Estimates only: a machine-learned model predicted what each named method would give, and no value below is a calculation or measurement. Some random noise has been added.

For reference, the ML-r²SCAN+rVV10 relaxed film-substrate work of separation for Sb(0001) on ζ-Fe2N-structured W2C(111) with B at a dose of 1.2e15 cm^-2 between them (remark: this method has passed no lab check, and failed one on pairs that react) is 0.6 J/m2.
Using ML-DFT (r2SCAN), we find that the relaxed work of separation for Cu(001) on ζ-Fe2N-structured V2C(111) with 3.4 O atoms per square nanometre where the two meet (remark: not checked against measurements) is 1.8 J/m2.
The relaxed separation energy per unit area obtained with ML-DFT (r2SCAN) for Pt(111) in contact with ZrO2(001) (tetragonal zirconia type) across an interface containing B at 9.0 atoms per nm² (remark: not checked against measurements) is 1.6 J/m2.
We consider an interface holding H at 0.17 monolayer coverage between Cu3Au(111) and TiSi2(111) (C49 type) (remark: this method has passed no lab check, and failed one on pairs that react), for which the ML-r²SCAN+rVV10 interfacial work of separation is 2.2 J/m2.
Result for In(101) on Co2Si-structured Ni2Si(210) with 4.8 atoms/nm² of C where the two meet (remark: this method has passed no lab check, and failed one on pairs that react), ML-r²SCAN+rVV10 level, relaxed separation work: 1.6 J/m2.
In the ML-r²SCAN+rVV10 description of the Ir(001)/bismite-structured Bi2O3(010) junction incorporating a sheet density of 9.9e14 Cl atoms per cm² (remark: this method failed a lab check: a work of adhesion's change between two substrates), the interfacial work of separation is 0.36 J/m2.
Using ML-r²SCAN+rVV10, we find that the relaxed separation work for Sb(0001) on bixbyite-structured Sc2O3(110) with 2.9 B atoms per square nanometre trapped beneath the film (remark: this method failed a lab check: a work of adhesion's change between two substrates) is about 0.65 J/m2.
The ML-r²SCAN+rVV10 data give the interfacial work of separation for the Pt(001)-on-berlinite-structured GaPO4(01-12) interface carrying Ti impurities at 2.2e14 cm⁻² (remark: this method failed a lab check: a work of adhesion's change between two substrates) as about 1.6 J/m2.
[ML-r²SCAN+rVV10] The relaxed separation energy per unit area for Al2O3(11-20) (corundum type) covered first with 4.2e14 atoms/cm² of H and then with Nb(110) (remark: this method failed a lab check: a work of adhesion's change between two substrates) is 2.18 J/m2.
For an interface holding 3.8e14 atoms/cm² of F between Pb(001) and β-YF3-structured YF3(001) (remark: this method failed a lab check: a work of adhesion's change between two substrates), ML-r²SCAN+rVV10 gives the relaxed interfacial work of separation as 0.9 J/m2.
The table lists the ML-DFT (r2SCAN) film-substrate work of separation (including relaxation, with the impurity remaining on the surface where it is more stable) for spinel-structured MgAl2O4(001) covered first with C impurities at 1.2e15 cm⁻² and then with Ta(110) (remark: not checked against measurements) as 0.5 J/m2.
The ML-r²SCAN+rVV10 prediction for the impurity-modified work of separation of the Pt(001)/X1 oxyorthosilicate-structured La2SiO5(100) interface after the addition of Cl impurities at 9.5e14 cm⁻² (remark: this method failed a lab check: a work of adhesion's change between two substrates) is 0.83 J/m2.
